Estimates for ideal, clean interfaces

I4/mmm WSi2(101) on I41/a CaMoO4(101) by ML-estimated r²SCAN+rVV10 (remark: this method failed a lab check: work of separation) → work of separation 0.8 J m⁻²
cubic ScPd3(111) on orthorhombic Cu3Sn(100) by ML-estimated r²SCAN+rVV10 → work of separation 3.23 J m⁻²
P4/mmm TiAl(101) on R-3m NaTlO2(10-14) by ML-estimated r²SCAN+rVV10 (remark: this method failed a lab check: work of separation) → work of separation 3.86 J m⁻²
orthorhombic Cs2Se3(110) on tetragonal BaAl2Te4(100) by ML-estimated r²SCAN+rVV10 → work of separation 0.38 J m⁻²
Pm-3m ThRh3(111) on Pnma SrCO3(001) by ML-estimated r²SCAN+rVV10 (remark: this method failed a lab check: work of separation) → work of separation 1.11 J m⁻²
tetragonal Hf3Ge2(111) on hexagonal Re(10-11) by ML-estimated r²SCAN+rVV10 → work of separation 4.56 J m⁻²
Fm-3m Pt(110) on Pm-3m ThRh3(110) by ML-estimated r²SCAN+rVV10 → work of separation 4.97 J m⁻²
hexagonal Nb3Se4(10-10) on orthorhombic Pb2OClF(001) by ML-estimated r²SCAN+rVV10 (remark: this method failed a lab check: work of separation) → work of separation 0.78 J m⁻²
cubic LaMg2(111) on body-centered cubic V(110) by ML-estimated r²SCAN+rVV10 → work of separation 2.71 J m⁻²
rhombohedral Ni3C(10-14) on monoclinic NbAs2(20-1) by ML-estimated r²SCAN+rVV10 → work of separation 3.28 J m⁻²
I4/mcm W5Si3(100) on P4/nmm ZrSiS(001) by ML-estimated r²SCAN+rVV10 → work of separation 1.48 J m⁻²
P63/mmc Mg(10-11) on Pnma Ni2Si(101) by ML-estimated r²SCAN+rVV10 → work of separation 2.64 J m⁻²
Fm-3m ScSb(100) on I4/mcm TiSb2(110) by ML-estimated r²SCAN+rVV10 → work of separation 1.01 J m⁻²
trigonal HfTe2(0001) on cubic AlAs(110) by ML-estimated r²SCAN+rVV10 (remark: this method failed a lab check: work of separation) → work of separation 0.21 J m⁻²
cubic Mo3Ge(100) on hexagonal AlN(10-10) by ML-estimated r²SCAN+rVV10 (remark: this method failed a lab check: work of separation) → work of separation 2.76 J m⁻²
Ca(001) on Hf-ended SrHfO3(010) (orthorhombic perovskite structure) by ML-estimated r²SCAN+rVV10 (remark: this method failed a lab check: a work of adhesion's change between two substrates) → work of separation 1.08 J m⁻²